{"formula": "Mn₃Mo", "sg": "Pm3̄m, cubic", "xc": "ML-r²SCAN", "maximum phonon frequency [cm⁻¹]": 278}